# ML estimates for real and hypothetical materials

amorphous 40TiO2–30ZnO–30SnO2 (mol%) was studied in ML-r2SCAN+rVV10 (remark: a learned potential made the glass), where its Young modulus equals 116 GPa.